Machine-learning estimates, not calculations

Compound; Functional; Remark; Result
P63/mmc Tc(10-10) on R-3c LaAlO3(01-12); ML-estimated r2SCAN+rVV10; this method failed a lab check: work of separation; work of separation per unit area 1.57 J m⁻²
Mo3Al2C(110) (P4132)/FeNi3(110) (Pm-3m); ML-estimated r2SCAN+rVV10; -; work of separation per unit area 4.39 J m⁻²
Nb4O5(101) (P42/nmc)/Zr2Ni(101) (I4/mcm); ML-estimated r2SCAN+rVV10; -; work of separation per unit area 3.77 J m⁻²
Ba3P4(010) (Fdd2)/K3Sb(10-11) (P63/mmc); ML-estimated r2SCAN+rVV10; -; work of separation per unit area 0.56 J m⁻²
diamond-type C(001) with a Li(110) overlayer; ML-estimated r2SCAN+rVV10; this method failed its lab check; interface separation energy 2.6 J m⁻²
Ti2O(0001) (P-3m1)/Al(110) (Fm-3m); ML-estimated r2SCAN+rVV10; -; work of separation per unit area 3.67 J m⁻²
W5Si3(110) (I4/mcm)/CsAu(110) (Pm-3m); ML-estimated r2SCAN+rVV10; this method failed a lab check: work of separation; work of separation per unit area 1.44 J m⁻²
ZrSi2(010) (Cmcm)/Pd7Se2(10-1) (P21/c); ML-estimated r2SCAN+rVV10; -; work of separation per unit area 3.65 J m⁻²
RuB2(110) (Pmmn)/Pt(100) (Fm-3m); ML-estimated r2SCAN+rVV10; -; work of separation per unit area 4.65 J m⁻²
PmPo(100) (Fm-3m)/WSi2(001) (I4/mmm); ML-estimated r2SCAN+rVV10; -; work of separation per unit area 2.08 J m⁻²
WSi2(001) (I4/mmm)/ZnGeAs2(110) (I-42d); ML-estimated r2SCAN+rVV10; this method failed a lab check: work of separation; work of separation per unit area 1.59 J m⁻²
Cr(110) (Im-3m)/Zr5Al3C(10-11) (P63/mcm); ML-estimated r2SCAN+rVV10; -; work of separation per unit area 3 J m⁻²
Nb3B4(001) (Immm)/AgInO2(01-12) (R-3m); ML-estimated r2SCAN+rVV10; this method failed a lab check: work of separation; work of separation per unit area 2.53 J m⁻²
Fm-3m LaN(100) on Fdd2 Sr3P4(010); ML-estimated r2SCAN+rVV10; -; work of separation per unit area 0.67 J m⁻²
C2/m As2Te3(201) on Fm-3m MgS(100); ML-estimated r2SCAN+rVV10; -; work of separation per unit area 0.26 J m⁻²
PtSn(10-10) (P63/mmc)/IrSi(101) (Pnma); ML-estimated r2SCAN+rVV10; -; work of separation per unit area 2.16 J m⁻²